Approximate values: calculated results with some random noise added.

Property: (+/0) charge transition level above the VBM; system: Ga_P in In1 P1 (remark: Ga_P(+1) can rearrange into a lower defect); approximate r2SCAN value: 0.06 eV.
[approximate r2SCAN (VASP, unrelaxed)] The change in electron Schottky barrier height for wide sample 3 of the Se-doped a-Ti0.50(Si,Ge)0.50/Si0.5Ge0.5 junction (dopant in place of Ge at film site 1, 5 Ti + 1 Ge coordination) is about 0.05 eV.
With exchange and correlation described by approximate r2SCAN+rVV10 with HSE06 band edges, the barrier height for electrons going from CaI2 to RuSb2 for Pnnm RuSb2(110) on P-3m1 CaI2(0001) is -2.2 eV.
When beryllium substituted for germanium or silicon at the interface of Si0.5Ge0.5 grown on Si(111) (incorporated dose: 1.95x10^14 at/cm2) (remark: the alloy is an ordered stand-in) is treated with approximate HSE06, the E(impurity at interface) − E(impurity in bulk Si) is -0.68 eV.
Note that the approximate r2SCAN E(d = 4.5 Å) − E(nearest pair) for q = +1 (lowest found) for the In_Ga–C_Ga center in Ga1 N1 is 0.3 eV.
For the (-/2-) charge transition level below the CBM of Mg on Ga's site next to Mg on Ga's site in zinc-blende GaP (F-43m), approximate HSE06 yields about 2.11 eV.
System: the Va_Mo–Se_S center in molybdenite (MoS2) (P63/mmc) (remark: Se_S–v_Mo(-3) may not be converged); functional: approximate HSE06; (2-/3-) charge transition level below the CBM: about -0.1 eV.
Our approximate HSE06 estimate of the E_mig for 3D diffusion for Zn diffusing interstitially in Si (q = 0) is 0.88 eV.
With approximate r2SCAN, the max. E_TS over solute jumps for Va_Co-mediated Mn_Co diffusion in hcp Co is about 0.4 eV.
Applied to Na (interstitial) at the boundary between the GaAs layer and the underlying Ge(110) (incorporated dose: 1.46x10^14 at/cm2), approximate r2SCAN gives the energy change on moving from the main interface site to an interstitial site in the interface as about 0.00 eV.
We consider N_O in rhombohedral LaAlO3 (R-3c), for which the approximate r2SCAN metastable (3+/2+) charge transition level above the VBM is about 0.70 eV.
The approximate r2SCAN result for the E(d = 3.56 Å) − E(nearest pair) for q = -2 (lowest found) of the Si_C–Mg_C center in cubic diamond (C) is about -1.5 eV.
The approximate HSE06 prediction for the (3+/+) charge transition level above the VBM of the H_i–Va_O center in bixbyite Sc2O3 (remark: the atom fills the vacancy) is about 2.41 eV.
For the Y_Zr–La_Zr center in zircon-type ZrSiO4 (remark: a lower state of La_Zr–Y_Zr(+1) may be missing), the approximate HSE06 binding energy (La_Zr (q = +1) + Y_Zr (q = 0) ⇌ (La_Zr-Y_Zr) (q = +1), positive = bound) is about 0.5 eV.
The entry for N diffusing interstitially in monoclinic HfO2 (q = -3) (remark: The r2SCAN search in 96 sites also met a path whose top is at only about 1.3 eV) records the approximate r2SCAN migration barrier within the (1 0 0) plane as about 2.50 eV.
The approximate r2SCAN+rVV10 with HSE06 band edges functional places the barrier height for holes going from ZrSeS to MoSi2N4 for 1L-MoSi2N4/1L-ZrSeS (remark: this method failed a lab check: barrier for holes) at -0.02 eV.
